Machine-learning estimates for known or invented materials

ML-r2SCAN+rVV10 run on rhombohedral barium titanate (11-20)/potassium trisulfide (100) interface, lattice match 2 finished: potential step due to the interface dipole = -0.55 eV
ML-r2SCAN+rVV10 run on Immm Rb2PtS2(011) on I-42m Cu2ZnSiTe4(103) finished: potential step due to the interface dipole = -2.28 eV
ML-r2SCAN+rVV10 run on tungsten disulfide (0001)/aluminum phosphate (10-10) interface finished: potential step due to the interface dipole = -0.22 eV
ML-r2SCAN+rVV10 run on Ni3Ge (100)/yttrium oxyfluoride (0001) interface finished: potential step due to the interface dipole = 1.26 eV
ML-r2SCAN+rVV10 run on RbDyO2 (10-11)/SiGe (110) interface finished: potential step due to the interface dipole = -3.92 eV
ML-r2SCAN+rVV10 run on RbLuO2 (10-14)/lithium antimonide (100) interface finished: potential step due to the interface dipole = -1.90 eV
ML-r2SCAN+rVV10 run on Zr5Te4 (100)/gadolinium tantalate (001) interface finished: potential step due to the interface dipole = -0.13 eV
ML-r2SCAN+rVV10 run on I4/mmm Y2BiO2(001) on F-43m ZnSe(100), fit 2 finished: potential step due to the interface dipole = -1.17 eV
ML-r2SCAN+rVV10 run on SrTiN2 (001)/rhombohedral indium monoselenide (0001) interface finished: potential step due to the interface dipole = -1.50 eV
ML-r2SCAN+rVV10 run on P212121 KAs(001) on Pm-3m BaSnO3(100), fit 3 finished: potential step due to the interface dipole = -2.12 eV
ML-r2SCAN+rVV10 run on actinium (100)/copper indium diselenide (103) interface finished: potential step due to the interface dipole = -2.18 eV
ML-r2SCAN+rVV10 run on vanadium nitride (100)/hexagonal molybdenum ditelluride (0001) interface finished: potential step due to the interface dipole = -0.36 eV
ML-r2SCAN+rVV10 run on F-43m InAs(110) on Cmcm KCuO2(010) finished: potential step due to the interface dipole = 1.32 eV
ML-r2SCAN+rVV10 run on Fm-3m Au(111) on P63mc GaN(11-20) finished: potential step due to the interface dipole = 0.38 eV
ML-r2SCAN+rVV10 run on titanium dioxide (101) [P42/mnm]/zinc oxide (10-10) interface finished: potential step due to the interface dipole = 0.34 eV
ML-r2SCAN+rVV10 run on BST50 (100) [perovskite (110)]/lanthanum oxysulfide (0001) interface finished: potential step due to the interface dipole = 0.62 eV
ML-r2SCAN+rVV10 run on BaCu2S2 (001)/copper gallium sulfide (110) interface finished: potential step due to the interface dipole = -0.48 eV
ML-r2SCAN+rVV10 run on scandium(III) selenide (001)/Rb2PtC2 (10-10) interface finished: potential step due to the interface dipole = 2.69 eV
ML-r2SCAN+rVV10 run on cesium germanium iodide (11-20)/zinc fluoride (100) interface finished: potential step due to the interface dipole = -0.84 eV
ML-r2SCAN+rVV10 run on ceria (111)/NaGaTe2 (101) [I-42d] interface finished: potential step due to the interface dipole = -0.13 eV
ML-r2SCAN+rVV10 run on selenium dioxide (100)/Mg2PN3 (100) interface finished: potential step due to the interface dipole = 1.88 eV
ML-r2SCAN+rVV10 run on tetragonal molybdenum dioxide (100)/sodium chloride (100) interface finished: potential step due to the interface dipole = 0.54 eV
ML-r2SCAN+rVV10 run on F-43m CuI(111)A on P21/c La2SiO5(10-1), fit 2 finished: potential step due to the interface dipole = 0.95 eV
ML-r2SCAN+rVV10 run on BaAu2O4 (100)/BaCu2Se2 (100) interface finished: potential step due to the interface dipole = 0.79 eV